Machine-learning estimates, not calculations

Calculations on B₂₇-TiB(210) on top of orthorhombic Ba₃P₄(100) with ML-predicted r2SCAN+rVV10 (remark: this method failed a lab check: work of separation) yield a work of separation of 2.21 J/m2.
With ML-predicted r2SCAN+rVV10, we obtain for D022 NbGa₃(001) on top of hexagonal Pt₂Si₃(10-10) a work of separation of 2.36 J/m2.
Calculations on cubic KZnF₃(100) on top of monoclinic NdSe₂(100) with ML-predicted r2SCAN+rVV10 yield a work of separation of 1.02 J/m2.
Calculations on rhombohedral KHoS₂(10-11) on top of cubic MgSe(100) with ML-predicted r2SCAN+rVV10 yield a work of separation of 0.37 J/m2.